Compound & Symmetry & System & Method & Remark & Result \\
\hline
YAl$_{7}$N$_{8}$ & Cm & magnesium atom occupying an aluminum lattice site & ML-HSE06 & further charges may be stable & (0/+1) thermodynamic transition level above the valence band edge 0.32 eV \\
Ir & Fm-3m & Sr as a dilute alloying solute & ML-r2SCAN & - & solution enthalpy referenced to the pure solute element 3.53 eV \\
Y$_{7}$Ir$_{2}$S$_{2}$ & Imm2 & - & ML-r2SCAN+D4 & - & compression modulus 76 GPa \\
VTa2Rh3 & P63/mcm & - & ML-LDA & - & modulus of elasticity in shear 117 GPa \\
Rb$_{3}$AsF$_{6}$ & R3 & - & ML-r2SCAN & - & effective mass of electrons 2.47 m_0 \\
ML PtSe$_{2}$ on a Cd(10-10) electrode & - & - & ML-r2SCAN+rVV10 with HSE06 band edges & this method failed a lab check & Schottky barrier height for electrons 0.68 eV \\
Mn$_{9}$Al$_{12}$Pd$_{3}$Ru$_{8}$Rh & P-4 & - & ML-r2SCAN & - & compression modulus 169 GPa \\
Cs2Y2Ti3O10 & P21/c & (010) surface & an ML model of the study of adsorption in HSE06+D4 (starting from r2SCAN's structures) & - & adsorption energy ΔE_H calculated with HSE06+D4 0.70 eV \\
Fm-3m Al(100) on Fm-3m Tl2PtCl6(100) & - & - & ML-r2SCAN+rVV10 with HSE06 band edges & this method failed a lab check & Schottky barrier height for electrons 0.50 eV \\
MgPd$_{2}$Cu & I4/mmm & - & ML-r2SCAN & - & estimated E$_{g}$ 0.00 eV \\
(Ag,Ca)O$_{x}$-inserted amorphous SiO$_{2}$/HfO$_{2}$ (inserted cations: 75% Ag, 25% Ca) & - & - & ML-r2SCAN & a learned potential made the glass; this method failed a lab check; the HfO2 is largely crystalline & ΔV$_{th}$ -0.977 V \\
Mo & Im-3m & dilute Ge solute & ML-r2SCAN & - & solution enthalpy referenced to the pure solute element -0.04 eV \\